Estimates, from a fitted model

Columns: ML-estimated Young modulus [gigapascals]; ML-estimated Debye temperature θ_D [K]; ML-estimated highest phonon frequency [cm-1]
La2Ag9P7Co3: 115 275 340
Zr2IrC: 210 352 590
Ti1.96Hf0.04V2C3N: 461 881 750
HfC0.696O0.174 (Fm-3m): 386 487 640
Ti0.17Hf0.79Nb0.0024V0.0376C (Fm-3m): 431 570 670
Dy2BaS4 (Fd-3m): 81 268 310
SrCoSb (P63/mmc): 78 251 230
YbIrBi: 101 174 180
BaCuTa: 43.7 150 210
Mn2GeB2: 250 576 720
NaGaS2O6: 60 378 1100
Ce0.5Pr0.5Ru2Sb2: 139 259 260
Na0.4K0.6B5.67: 223 875 1200
ZrCo4Ga: 198 396 310
Ta0.33Fe0.335Al0.3317Ga0.0034: 247 396 420
ZnI1.94Br0.06: 20.0 128 200
MnGe2: 151 390 260
CdCuSbSe3: 44.7 190 220
Pt0.36Rh0.64: 319 394 220
Ni0.66Cu0.34: 188 420 290
Ag2Se0.88S0.12: 32.7 147 250
La0.6Ca1.4C2.946: 79 374 1600
Fe1.3Mn1.7Sn0.75Sb0.25: 133 321 290
Ti3Si2Ge: 237 589 460